According to an ML model of a dielectric-dependent hybrid+SOC, the interface of BaGe₀.₇₅Hf₀.₂₅O₃ with YLu₀.₇₅Ga₀.₂₅O₃ on a (001) K₀.₅Ag₀.₅TaO₃ substrate (remark: this method failed a lab check) has an electron barrier from the first layer into the second of 2.9 eV. According to an ML model of a dielectric-dependent hybrid+SOC, the interface of LaScO₃ with LaGaO₃ on a (001) SrHfO₃ substrate (remark: this method failed a lab check) has an electron barrier from the first layer into the second of -0.8 eV. At the ML model of a dielectric-dependent hybrid+SOC level, the interface of CaSnO₃ with Pb₀.₅Sr₀.₅SnO₃ on a (001) Sr₀.₅Pb₀.₅SnO₃ substrate (remark: this method failed a lab check) shows an electron barrier from the first layer into the second of -0.1 eV. According to an ML model of a dielectric-dependent hybrid+SOC, the interface of LaLu₀.₇₅Sc₀.₂₅O₃ with AgTaO₃ on a (001) K₀.₅Ag₀.₅TaO₃ substrate (remark: this method failed a lab check) has an electron barrier from the first layer into the second of -3.0 eV. At the ML model of a dielectric-dependent hybrid+SOC level, the interface of CaZrO₃ with AgTaO₃ on a (001) NaTa₀.₂₅Sb₀.₇₅O₃ substrate (remark: this method failed a lab check) shows an electron barrier from the first layer into the second of -2.0 eV. According to an ML model of a dielectric-dependent hybrid+SOC, the interface of β-Al₀.₅In₀.₂₅Ga₁.₂₅O₃ with β-Ga₀.₅Al₁.₅O₃ on a (010) β-AlIn₀.₂₅Ga₀.₇₅O₃ substrate (remark: this method failed a lab check) has an electron barrier from the first layer into the second of 1.3 eV. According to an ML model of a dielectric-dependent hybrid+SOC, the interface of Sr₀.₅Ba₀.₅TiO₃ with AgNbO₃ on a (001) KNbO₃ substrate (remark: this method failed a lab check) has an electron barrier from the first layer into the second of -0.5 eV. At the ML model of a dielectric-dependent hybrid+SOC level, β-Ga2O3/β-Al1.25Ga0.75O3 on β-Al1.25Ga0.75O3(−201) (remark: this method failed a lab check) shows an electron barrier from the first layer into the second of 1.1 eV. At the ML model of a dielectric-dependent hybrid+SOC level, the interface of β-Al₀.₂₅In₀.₂₅Ga₁.₅O₃ with β-In₀.₅Al₀.₅GaO₃ on a (−201) β-AlGaO₃ substrate (remark: this method failed a lab check) shows an electron barrier from the first layer into the second of -0.1 eV. According to an ML model of a dielectric-dependent hybrid+SOC, the interface of Ba₀.₅Pb₀.₅Hf₀.₂₅Sn₀.₇₅O₃ with Ca₀.₅Pb₀.₅Sn₀.₅Ti₀.₅O₃ on a (001) BiScO₃ substrate (remark: this method failed a lab check) has an electron barrier from the first layer into the second of 0.0 eV. At the ML model of a dielectric-dependent hybrid+SOC level, LaScO3/BiGa0.25Sc0.75O3 on CaZr0.75Ti0.25O3(001) (remark: this method failed a lab check) shows an electron barrier from the first layer into the second of -1.8 eV. According to an ML model of a dielectric-dependent hybrid+SOC, the interface of β-Al₁.₂₅In₀.₂₅Ga₀.₅O₃ with β-Ga₁.₇₅In₀.₂₅O₃ on a (010) β-Al₀.₂₅Ga₁.₇₅O₃ substrate (remark: this method failed a lab check) has an electron barrier from the first layer into the second of -1.0 eV. At the ML model of a dielectric-dependent hybrid+SOC level, the interface of LaSc₀.₅Al₀.₅O₃ with Ba₀.₅Pb₀.₅Hf₀.₇₅Ti₀.₂₅O₃ on a (001) KNbO₃ substrate (remark: this method failed a lab check) shows an electron barrier from the first layer into the second of -2.0 eV. According to an ML model of a dielectric-dependent hybrid+SOC, the interface of SrZrO₃ with AgNbO₃ on a (001) K₀.₅Ag₀.₅SbO₃ substrate (remark: this method failed a lab check) has an electron barrier from the first layer into the second of -2.4 eV. According to an ML model of a dielectric-dependent hybrid+SOC, YGa0.25Sc0.75O3/Sr0.5Pb0.5ZrO3 on SrTiO3(001) (remark: this method failed a lab check) has an electron barrier from the first layer into the second of -1.8 eV. According to an ML model of a dielectric-dependent hybrid+SOC, the interface of β-Ga₀.₇₅Al₁.₂₅O₃ with β-Ga₁.₅Al₀.₅O₃ on a (001) β-Al₁.₅In₀.₅O₃ substrate (remark: this method failed a lab check) has an electron barrier from the first layer into the second of -0.7 eV. At the ML model of a dielectric-dependent hybrid+SOC level, the interface of BiScO₃ with SrHfO₃ on a (001) PbTi₀.₅Ge₀.₅O₃ substrate (remark: this method failed a lab check) shows an electron barrier from the first layer into the second of 1.5 eV. According to an ML model of a dielectric-dependent hybrid+SOC, KNbO3/YSc0.5In0.5O3 on KNbO3(001) (remark: this method failed a lab check) has an electron barrier from the first layer into the second of 3.3 eV. At the ML model of a dielectric-dependent hybrid+SOC level, the interface of β-Ga₁.₂₅Al₀.₇₅O₃ with β-In₀.₅Al₁.₅O₃ on a (−201) β-AlGaO₃ substrate (remark: this method failed a lab check) shows an electron barrier from the first layer into the second of 0.3 eV. According to an ML model of a dielectric-dependent hybrid+SOC, the interface of CaZrO₃ with CaTi₀.₅Hf₀.₅O₃ on a (001) SrTiO₃ substrate (remark: this method failed a lab check) has an electron barrier from the first layer into the second of -1.1 eV. At the ML model of a dielectric-dependent hybrid+SOC level, the interface of β-AlGaO₃ with β-Al₀.₅In₀.₂₅Ga₁.₂₅O₃ on a (001) β-AlGaO₃ substrate (remark: this method failed a lab check) shows an electron barrier from the first layer into the second of -0.8 eV. According to an ML model of a dielectric-dependent hybrid+SOC, the interface of PbTi₀.₅Sn₀.₅O₃ with AgTaO₃ on a (001) NdScO₃ substrate (remark: this method failed a lab check) has an electron barrier from the first layer into the second of -0.1 eV. According to an ML model of a dielectric-dependent hybrid+SOC, the interface of Pb₀.₅Ba₀.₅SnO₃ with PbTiO₃ on a (001) LaScO₃ substrate (remark: this method failed a lab check) has an electron barrier from the first layer into the second of 0.2 eV. According to an ML model of a dielectric-dependent hybrid+SOC, the interface of β-Al₁.₂₅In₀.₂₅Ga₀.₅O₃ with β-Ga₁.₇₅Al₀.₂₅O₃ on a (010) β-Al₀.₂₅Ga₁.₇₅O₃ substrate (remark: this method failed a lab check) has an electron barrier from the first layer into the second of -0.5 eV.